| formula | space group | case | functional | remark | result |
|---|---|---|---|---|---|
| trigonal Rh₂CuLi₂BaF₁₂ | P3 | - | ML-r²SCAN+U and HSE06 | - | static permittivity 7 |
| monoclinic SnCr₂K₂S₆ | C2/m | (001) slab, from the bulk band edges | ML-r²SCAN+rVV10 | - | ionization energy 2.1 eV |
| amorphous Ga₀.₂₂As₀.₄₄Se₀.₃₄ | - | - | ML-r²SCAN | a learned potential made the glass | static dielectric constant 14 |
| monoclinic MoSr₃O₆ | P2₁/c | (100) slab | ML-r²SCAN | - | ionization energy 5.0 eV |
| Nb₃Pb/AlSb(001) | - | - | ML-r²SCAN | - | interface energy 0.6 J/m² |
| face-centered cubic Au | - | indium dissolved at low concentration | ML-r²SCAN | - | heat of solution from its element -0.6 eV |
| monolayer GeSe on Au(111) | - | - | ML-r²SCAN+rVV10 with HSE06 band edges | this method failed a lab check | electron barrier 1.2 eV |
| amorphous Y51Ti35Sr14 oxide | - | - | ML-r²SCAN with HSE06's shift | a learned potential made the glass; this method failed a lab check | estimated Tauc gap 4.6 eV |
| hexagonal Hf₂FeN₃ | P6₃/mmc | - | ML-r²SCAN | - | shear modulus 118 GPa |
| V(110) on top of LaB₆(111) (calcium hexaboride structure) | - | - | ML-r²SCAN+rVV10 | this method failed a lab check | work of separation 3.6 J/m² |
| cubic TiGaAcNiO₆ | F-43m | - | ML-PBE0 | - | energy of formation -2.6 eV/atom |
| trigonal ordered Mg₀.₅Zn₀.₅Se | P3m1 | Al_Mg defect | ML-HSE | further charges may be stable | transition level above valence band (+1/0) 2.7 eV |
| VRh/BeTe(110) | - | - | ML-r²SCAN | - | interface energy 0.8 J/m² |
| Li2Be8C3N2 | R-3m | - | ML-r²SCAN | - | shear modulus 162 GPa |
| Mo4O4(PO4)5 | Cc | - | ML-r²SCAN | - | static permittivity 9 |
| RhTe2O6 | Pnnm | - | ML-r²SCAN | - | estimated band gap 0.0 eV |
| Ra4Te3Se | Cmmm | (001) surface, from the bulk band edges | ML-r²SCAN+rVV10 | - | ionization energy 4.5 eV |
| triclinic HfSb₂H₆C₉SeO₁₆ | P-1 | - | ML-r²SCAN+rVV10 | - | shear modulus 11 GPa |
| amorphous Ge₀.₁Sb₀.₂₅Te₀.₆₅ | - | - | ML-r²SCAN with HSE06's shift | a learned potential made the glass; this method failed a lab check | estimated Tauc gap 0.6 eV |
| junction between In₀.₇₅Al₀.₂₅As₀.₅P₀.₅ and InAlP (75% In), strained to InP (001) | - | - | ML-HSE06 + spin-orbit coupling | this method failed a lab check | hole barrier from the first layer into the second 0.2 eV |
| cubic Sn₁₂IrK₃ | Fm-3 | Ir vacancy (Vac_Ir) diffusion, path: the easiest | ML-r²SCAN on a learned potential's paths | - | migration barrier 2.0 eV |
| Hg0.375Cd0.0625Mg0.5625S/AlP on GaAs(001) | - | - | ML-HSE06 + spin-orbit coupling | this method failed a lab check | electron barrier from the first layer into the second 0.4 eV |
| NbP(001) (I4₁md) grown on LiRhO₂(10-14) (R-3m) | - | - | ML-r²SCAN+rVV10 | this method failed a lab check | work of separation 3.8 J/m² |
| hexagonal Fe₃PtRh₆La | P-6m2 | - | ML-r²SCAN | - | shear modulus 71 GPa |